All results below come from a machine-learned surrogate that estimates what the named method would give; none is a calculation or measurement. Some random noise has been added.

Note that the estimated r²SCAN separation energy per unit area (after relaxation, impurity kept on the side that minimizes the energy) for the Pt (111)/fluorite-structured SrF2 (110) boundary decorated with O impurities at 1.3e15 cm⁻² (remark: not checked against measurements) is 0.6 J/m^2.
Estimated HSE | a Mn substitutional neighboring a Zn substitutional in silicon | binding energy of the complex (energy cost of separating the pair) for neutral defects | about 0.67 eV
Property: segregation energy (energy change on moving the dopant from inside the semiconductor to its most stable interface site); system: an interstitial Nb atom where Ga meets Si (110) (remark: an idealized interface); estimated r²SCAN value: -2.6 eV.
Using estimated r²SCAN, we find that the segregation energy for Zr3In on Si (001) with interstitial vanadium at the interface (remark: an idealized interface) is about -2.3 eV.
In the estimated r²SCAN description of the ErS/SiGe (110) interface with Be substituting for Si (remark: an idealized interface), the interfacial segregation energy is -1.06 eV.
Within estimated r²SCAN, the dopant segregation energy for an interstitial Mo atom at the plane of contact between Zr and Ge (111) (remark: an idealized interface) comes to -3.4 eV.
The estimated r²SCAN number for the minimum segregation energy (interface minus semiconductor interior, at the most favourable site) of Se substituting for Si at the buried interface of HfIr3-covered Si (001) (remark: an idealized interface) is -2.64 eV.
Estimated HSE binding energy (positive if they attract) (between neutral defects) for Bi on Ge's site next to interstitial Pt in diamond-cubic Ge (Fd-3m): 0.5 eV.
The entry for a complex of the zinc interstitial and a cobalt-on-silicon substitution in zincblende Si0.5Ge0.5 (an ordered alloy) records the estimated HSE association energy (neutral defects, energy cost of separating the pair) as 2.8 eV.
We consider As(O)–C(i) in bromellite (beryllium oxide), for which the estimated HSE binding energy of the complex (neutral defects, > 0 is attractive) is 2.7 eV.
Using estimated HSE, we find that the association energy for neutral pair from neutral constituents (positive means attraction) for a nearest-neighbor Ge_Si–Be_Si pair in diamond cubic silicon is 0.3 eV.
The estimated HSE data give the association energy for neutral pair from neutral constituents (positive means attraction) for the Bᵢ–Mg_Ge pair in zinc-blende SiGe (F-43m, #216, an ordered alloy) as 4.3 eV.
For Ag (001)/rutile-structured MgF2 (110) with S at 0.83 monolayer coverage between film and substrate (remark: not checked against measurements), the estimated r²SCAN work of separation (relaxed, with the impurity staying on whichever surface gives the lower energy) is 0.05 J/m^2.
